Surrogate-model predictions

| Compound | Space group | Case | Method | Remark | Result |
|---|---|---|---|---|---|
| cubic Sc2O3 | Ia-3, cubic | carbon dopant on an oxygen site paired with a tantalum dopant on a scandium site | ML-predicted HSE | shallow levels aren't counted | transition level below conduction band (+2/+1) 3.15 eV |
| Ge | - | nitrogen on a lattice site paired with phosphorus on a lattice site | surrogate HSE | - | binding energy (positive if they attract) (N_Ge(-1) + P_Ge(+1) → N_Ge–P_Ge(0)) 1.1 eV |
| wurtzite AlN | P63mc | As on N's site next to Cd on Al's site | ML-predicted HSE | - | binding energy (positive if they attract) (As_N(+3) + Cd_Al(+1) → As_N–Cd_Al(+4)) 2.61 eV |
| CuAu-I ordered InGaAs2 | P-4m2, tetragonal | carbon dopant on an arsenic site paired with a carbon dopant on an arsenic site, alloy in an ordered configuration | ML-predicted HSE | - | binding energy (positive if they attract) (Fermi level at the valence band's top) -0.48 eV |
| zinc-blende BN | - | vacancy-mediated cadmium diffusion on the boron sublattice, -4 charge state | estimated r²SCAN | - | migration barrier 3.24 eV |
| monoclinic InGaZnO4 | P2/m, monoclinic | beryllium dopant on an indium site paired with a lithium dopant on a zinc site, alloy in an ordered configuration | surrogate HSE | - | binding energy (positive if they attract) (between neutral defects) 0.55 eV |
| 4H-SiC | - | phosphorus dopant on a silicon site paired with a vacant silicon site | estimated HSE | shallow levels aren't counted | transition level above valence band (-2/-3) 2.79 eV |
| beta-Si3N4 | - | carbon dopant on a silicon site paired with a lithium dopant on a silicon site | ML-predicted HSE | - | binding energy (positive if they attract) (C_Si(-2) + Li_Si(-3) → C_Si–Li_Si(-5)) -1.43 eV |
| c-BAs | - | lutetium dopant on a boron site paired with a phosphorus dopant on an arsenic site | estimated HSE | - | binding energy (positive if they attract) (between neutral defects) 0.39 eV |
| monoclinic HfO2 | P21/c | I on O's site next to Si on Hf's site | ML-predicted HSE | - | binding energy (positive if they attract) (between neutral defects) 2.34 eV |
| low quartz (SiO2) | - | fluorine in an interstitial position paired with lithium in an interstitial position | estimated HSE | shallow levels aren't counted | transition level above valence band (0/-2) 7.61 eV |
| bixbyite Y2O3 | - | vacancy-mediated chlorine diffusion on the oxygen sublattice, +3 charge state | ML-predicted r²SCAN | - | migration barrier 1.55 eV |